Crystal, Functional, Unrelaxed interfacial cleavage energy [J/m^2]
TiN (110)/InSe monolayer junction, ML-r2SCAN+rVV10, 2.42
monolayer Bi2Te3 on Pd(110), ML-r2SCAN+rVV10, 2.61
monolayer SnO on Ti(10-11), ML-r2SCAN+rVV10, 1.94
Zn (0001)/SnS2 monolayer junction, ML-r2SCAN+rVV10, 0.52
Cu (110)/SnS2 monolayer junction, ML-r2SCAN+rVV10, 4.36
Al (100)/PdSe2 monolayer junction, ML-r2SCAN+rVV10, 3.68
Cu (110)/antimonene monolayer junction, ML-r2SCAN+rVV10, 1.31
Ag (111)/WSe2 monolayer junction, ML-r2SCAN+rVV10, 0.64
Tl (0001)/ZrSe2 monolayer junction, ML-r2SCAN+rVV10, 0.62
Cr (110)/SnSe monolayer junction, ML-r2SCAN+rVV10, 4.11
Mo (111)/MoSe2 monolayer junction, ML-r2SCAN+rVV10, 1.67
TiSe2/Bi2Te3 monolayer junction, ML-r2SCAN+rVV10, 0.25
HfSiS/SnS monolayer junction, ML-r2SCAN+rVV10, 0.35
Al (100)/GaS monolayer junction, ML-r2SCAN+rVV10, 0.27
Sb (01-12)/MoS2 monolayer junction, ML-r2SCAN+rVV10, 0.36
Nb2CS2/ZrS3 monolayer junction, ML-r2SCAN+rVV10, 0.29
Mo (110)/PtS2 monolayer junction, ML-r2SCAN+rVV10, 2.34
Mo (111)/GeS monolayer junction, ML-r2SCAN+rVV10, 4.55
monolayer MoSSe (Se side down) on Ir(111), ML-r2SCAN+rVV10, 1.17
monolayer ZrS3 on NbN(100), ML-r2SCAN+rVV10, 2.65
Au (100)/antimonene monolayer junction, ML-r2SCAN+rVV10, 1.07
HfTe2/SnS2 monolayer junction, ML-r2SCAN+rVV10, 0.21
monolayer MoSSe (S side down) on Tl(0001), ML-r2SCAN+rVV10, 0.53
monolayer PtS2 on ZrN(100), ML-r2SCAN+rVV10, 2.12
monolayer ZrSe2 on CuZn(110), ML-r2SCAN+rVV10, 0.69
monolayer GaSe on TiS2, ML-r2SCAN+rVV10, 0.25
Ta2Se/Bi2Te3 monolayer junction, ML-r2SCAN+rVV10, 0.30
monolayer ZrS2 on As(01-12), ML-r2SCAN+rVV10, 0.36
TaN (110)/PdS2 monolayer junction, ML-r2SCAN+rVV10, 4.81
TaN (110)/InSe monolayer junction, ML-r2SCAN+rVV10, 4.00
ZrSiTe/ZrNCl monolayer junction, ML-r2SCAN+rVV10, 0.22
Al (100)/SnS2 monolayer junction, ML-r2SCAN+rVV10, 7.55